Estimated by a model fitted to DFT

ML-estimated HSE predicts that C on O's site next to interstitial Cr in cubic Sc2O3 in Ia-3 has a pairing energy (C_{O}•••••• + Cr_{i}•• ⇌ (C_{O}-Cr_{i})••••••••, positive means attraction) of -2.23 eV.
surrogate HSE gives the Sc_{Si}-As_{C} associate in 4H-carborundum a pairing energy (As_{C}• + Sc_{Si}× ⇌ (As_{C}-Sc_{Si})•, positive means attraction) of 0.46 eV.
estimated HSE gives the Fe_{i}-B_{Mg} associate in MgO (magnesium monoxide) in Fm-3m a pairing energy (B_{Mg}• + Fe_{i}••• ⇌ (B_{Mg}-Fe_{i})••••, positive means attraction) of 0.16 eV.
ML-predicted HSE gives Al on Hf's site next to interstitial N in monoclinic HfO2 in P21/c a pairing energy (neutral defects, positive means attraction) of 3.05 eV.
ML-predicted HSE gives the Si_{i}-K_{Si} associate in sinoite (disilicon dinitride oxide) a pairing energy (K_{Si}′′ + Si_{i}•• ⇌ (K_{Si}-Si_{i})×, positive means attraction) of 4.46 eV.
ML-HSE predicts that the Zr_{Ga}-Mn_{Ga} associate in wurtzite gallium mononitride has a pairing energy (Mn_{Ga}′ + Zr_{Ga}• ⇌ (Mn_{Ga}-Zr_{Ga})×, positive means attraction) of 0.61 eV.
surrogate HSE predicts that C on O's site next to interstitial vanadium (V, which isn't a vacancy) in alpha-Al2O3 in R-3c has a pairing energy (C_{O}′ + vanadium_{i}• ⇌ (C_{O}-vanadium_{i})×, positive means attraction) of 2.78 eV.
surrogate HSE predicts that the F_{i}-P_{O} associate in alpha-quartz silicon(IV) oxide in P3221 has a pairing energy (P_{O}× + F_{i}′ ⇌ (P_{O}-F_{i})′, positive means attraction) of 0.82 eV.